Surrogate-model predictions

{"compound": "GaAs", "space_group": "F-43m", "system": "diffusing Co interstitials [+2], zinc-blende", "method": "ML-estimated HSE06", "migration barrier [eV]": 0.62}
{"compound": "In2O3", "space_group": "Ia-3", "system": "interstitial Ti atom in the +3 charge state, bixbyite", "method": "ML-estimated HSE06", "long-range migration barrier [eV]": 1.43}
{"compound": "TiO2", "system": "Ru_int [+1], rutile", "method": "ML-HSE06", "migration energy [eV]": 1.55}
{"compound": "zinc-blende CdTe", "system": "Sn interstitial carrying total charge +2", "method": "surrogate r2SCAN", "migration barrier [eV]": 0.9}
{"compound": "Sc2O3", "system": "Br_i(-1), bixbyite", "method": "ML-r2SCAN", "energy barrier for diffusion (excluding formation) [eV]": 1.66}
{"compound": "Si2N2O", "system": "0 state of Hf_int, orthorhombic", "method": "surrogate r2SCAN", "migration barrier [eV]": 1.13}
{"compound": "C", "space_group": "Fd-3m", "system": "vacancy-assisted Zr on C sites (with V_C), q = -2, diamond-cubic", "method": "ML-r2SCAN", "activation energy for migration [eV]": 9.23}
{"compound": "Y3Al5O12", "system": "interstitial As atom in charge state +1, garnet", "method": "ML-r2SCAN", "migration enthalpy [eV]": 0.78}
{"compound": "rhombohedral YOF", "system": "Ru in interstitial configuration, q = 0", "method": "surrogate HSE06", "activation energy for migration [eV]": 1.93}
{"compound": "wurtzite ZnO", "system": "In atom at an interstitial site with charge +1", "method": "ML-estimated HSE06", "migration enthalpy [eV]": 0.89}
{"compound": "SnO2", "system": "N interstitial carrying total charge +2, rutile", "method": "ML-predicted HSE06", "migration energy [eV]": 1.28}
{"compound": "Ge", "system": "Ti_i carrying total charge +3, diamond-cubic", "method": "ML-estimated r2SCAN", "rate-limiting migration barrier [eV]": 1.17}